Within ML-r²SCAN+rVV10, a-Sb0.56Ge0.28S0.16 (remark: a learned potential made the glass) is found to have a formation energy of 0.06 eV/atom.
Co0.51Ni0.24Zr0.21Al0.04 amorphous alloy was studied in ML-r2SCAN (remark: a learned potential made the glass), where its formation energy equals -0.12 eV/atom.
a-Te0.88Sr0.12Ox was studied in ML-r²SCAN+rVV10 (remark: a learned potential made the glass), where its formation energy equals -1.30 eV/atom.
Within ML-r²SCAN+rVV10, amorphous Ca69Sr18Si13 oxide (remark: a learned potential made the glass) is found to have a formation energy of -3.11 eV/atom.
a-Ta0.9Al0.06Nb0.04Ox was studied in ML-r²SCAN+rVV10 (remark: a learned potential made the glass), where its formation energy equals -3.03 eV/atom.
amorphous Hf41Y26Al24Ta9 oxide was studied in ML-r²SCAN+rVV10 (remark: a learned potential made the glass), where its formation energy equals -3.60 eV/atom.
Within ML-r²SCAN+rVV10, a-Si0.47Al0.42Y0.11O1.73 (remark: a learned potential made the glass) is found to have a formation energy of -3.15 eV/atom.
a-Ta0.47Mg0.43Al0.1O1.75 was studied in ML-r²SCAN+rVV10 (remark: a learned potential made the glass), where its formation energy equals -3.06 eV/atom.
Within ML-r²SCAN+rVV10, a-Ta0.62Ti0.21Bi0.17O2.23 (remark: a learned potential made the glass) is found to have a formation energy of -2.88 eV/atom.
Co0.62P0.21Ni0.17 amorphous alloy was studied in ML-r2SCAN (remark: a learned potential made the glass), where its formation energy equals -0.13 eV/atom.
Within ML-r²SCAN+rVV10, amorphous W32Se56P12 (remark: a learned potential made the glass) is found to have a formation energy of -0.40 eV/atom.
amorphous Si61Mg22B17 oxide was studied in ML-r²SCAN+rVV10 (remark: a learned potential made the glass), where its formation energy equals -2.89 eV/atom.
amorphous Sn66Ga26Al4Ni4 oxide was studied in ML-r²SCAN+rVV10 (remark: a learned potential made the glass), where its formation energy equals -1.84 eV/atom.
a-Te0.38Sb0.33Si0.22Zr0.07 was studied in ML-r²SCAN+rVV10 (remark: a learned potential made the glass), where its formation energy equals -0.02 eV/atom.
a-Se0.41Sr0.34Si0.25 was studied in ML-r²SCAN+rVV10 (remark: a learned potential made the glass), where its formation energy equals -1.23 eV/atom.
a-Sn0.58Ga0.32Zn0.1O1.74 was studied in ML-r²SCAN+rVV10 (remark: a learned potential made the glass), where its formation energy equals -1.80 eV/atom.
a-Te0.42Ge0.4S0.18 was studied in ML-r²SCAN+rVV10 (remark: a learned potential made the glass), where its formation energy equals -0.03 eV/atom.
Ti0.42Ni0.31Al0.27 amorphous alloy was studied in ML-r2SCAN (remark: a learned potential made the glass), where its formation energy equals -0.33 eV/atom.
Within ML-r²SCAN+rVV10, a-Te0.52S0.29Ge0.19 (remark: a learned potential made the glass) is found to have a formation energy of -0.06 eV/atom.
amorphous indium tin gallium oxide (Sn/(In+Sn+Ga) = 0.38, Ga/(In+Sn+Ga) = 0.08) was studied in ML-r²SCAN+rVV10 (remark: a learned potential made the glass), where its formation energy equals -1.79 eV/atom.
Within ML-r²SCAN+rVV10, a-Te0.79La0.11Sn0.1 (remark: a learned potential made the glass) is found to have a formation energy of -0.23 eV/atom.
Within ML-r²SCAN+rVV10, amorphous Ti87Si13 oxide (remark: a learned potential made the glass) is found to have a formation energy of -3.24 eV/atom.
a-Hf0.47Mg0.29Al0.24O1.59 was studied in ML-r²SCAN+rVV10 (remark: a learned potential made the glass), where its formation energy equals -3.43 eV/atom.
amorphous Ni37B63 was studied in ML-r2SCAN (remark: a learned potential made the glass), where its formation energy equals -0.02 eV/atom.
Within ML-r²SCAN+rVV10, a-S0.84Te0.11La0.05 (remark: a learned potential made the glass) is found to have a formation energy of -0.03 eV/atom.
amorphous Y48La46Fe6 oxynitride with 35% N was studied in ML-r²SCAN+rVV10 (remark: a learned potential made the glass), where its formation energy equals -2.84 eV/atom.
a-Si0.44Se0.22S0.18Te0.16 was studied in ML-r²SCAN+rVV10 (remark: a learned potential made the glass), where its formation energy equals -0.25 eV/atom.
amorphous Ta85Hf15 oxide was studied in ML-r²SCAN+rVV10 (remark: a learned potential made the glass), where its formation energy equals -3.12 eV/atom.
Within ML-r²SCAN+rVV10, a-Si0.47P0.37Ti0.1Hf0.06O2.19 (remark: a learned potential made the glass) is found to have a formation energy of -2.79 eV/atom.
a-Ge0.32Se0.26Te0.25Sb0.17 was studied in ML-r²SCAN+rVV10 (remark: a learned potential made the glass), where its formation energy equals -0.03 eV/atom.
a-Si0.59La0.41O1.79 was studied in ML-r²SCAN+rVV10 (remark: a learned potential made the glass), where its formation energy equals -3.35 eV/atom.
Within ML-r²SCAN+rVV10, a-In0.63Hf0.21Mg0.16O1.53 (remark: a learned potential made the glass) is found to have a formation energy of -2.39 eV/atom.